ML-r2SCAN gives tetragonal BiAl2La5 (I4/mcm) a transverse speed of sound of 1.77 km/s.